Surrogate-model predictions

crystal  symmetry  system  functional  result
monoclinic ZrO2  -  complex of nitrogen replacing an oxygen atom and a V_Zr vacancy  ML-HSE06  association energy for N_O(-1) + v_Zr(-1) → N_O–v_Zr(-2) 2.28 eV
monoclinic HfO2  -  As_O-C_Hf complex  ML-predicted HSE06  Fermi-level-dependent binding energy at the host's own trapped hole's level 2.37 eV
rhombohedral LaAlO3  -  C in place of one La atom next to a Ti atom occupying an Al site  ML-HSE06  association energy for C_La(-1) + Ti_Al(+1) → C_La–Ti_Al(0) 0.82 eV
alpha-GaN  -  strontium in place of one gallium atom beside carbon substituting for nitrogen  ML-predicted HSE06  binding energy for all-neutral constituents 0.84 eV
4H-SiC  P63mc  1NN complex of Si substituting for C with one Au atom in place of a host Si atom  ML-HSE06  complex binding energy, Au_Si(-1) + Si_C(0) → Au_Si–Si_C(-1) 1.42 eV
β-Ga2O3  -  C substituting for Ga in the first coordination shell of Zn occupying one Ga site  ML-estimated HSE06  binding energy (positive if they attract) (C_Ga(+1) + Zn_Ga(0) → C_Ga–Zn_Ga(+1)) 0.84 eV
MgO  Fm-3m  nearest-neighbour pair of one H atom in an interstitial position and Hf substituting for Mg  ML-HSE06  binding energy with pair and constituents neutral 3 eV
diamond  -  Co at an interstitial site and a single C interstitial side by side  surrogate HSE06  binding energy at E_F = the conduction band's bottom 4.21 eV